Estimates, from a fitted model

Table. ML-estimated bulk modulus B [gigapascals].
FTa2: 189
S4Sb2Sr: 28.6
C0.59Cr0.41O2H: 40.2
Sr3Sb2 (tristrontium diantimonide): 34.6
BeF16Li2Mg4Sr2: 70
SbAgF4: 31.1
MnPrS3 (#62): 73
Y2NiP: 90
MoZr: 149
Zn0.04Pb0.96Se: 51
K2PdBr6: 16.2
Pt2Sc: 200
Er2Se2.85Te0.15O9: 42.9
AlDyMn: 73
Cu3Fe: 136
Ni2Mo3O0.8N0.2: 302